Ag2SiS3 (ML-estimated thermal conductivity: 0.00296 W/(cm K))

tetragonal KTbBi (P4/nmm, no. 129) (ML-estimated out-of-plane lattice constant: 10.73 ångströms)

CeMg2Ge2 (ML-estimated elastic constant c33: 74 GPa)

NaNbBr6 (ML-estimated shear modulus μ: 5.5 GPa)

KTa0.68Nb0.32O3 (ML-estimated thermal conductivity: 0.107 W/(cm K))

ErSiTe3 (ML-estimated thermal conductivity: 0.0123 W/(cm K))

Ba2Si2ZnClO7 (ML-estimated atomic volume: 15.70 Å³)

N22H13 (ML-estimated thermal conductivity: 0.0133 W/(cm K))

CoSiPd2 (ML-estimated atomic volume: 12.93 Å³)

SrLiCl3 (ML-estimated shear modulus μ: 18 GPa)

Cs2Pt0.85Ir0.15C2 (ML-estimated bulk modulus: 28.7 GPa)

Y15GdO24 (ML-estimated energy of formation: -3.95 eV/at.)

RuGe0.1Sb2Te0.9 (ML-estimated lattice thermal conductivity: 2.06 W m⁻¹ K⁻¹)

Na2.1K0.9Sb (ML-estimated E_g: 1.2 electron-volts)

Li9Be12Cu2AsO21 (ML-estimated bulk modulus: 169 GPa)

Al0.04Ga0.96N (ML-estimated E_g: 3.5 electron-volts)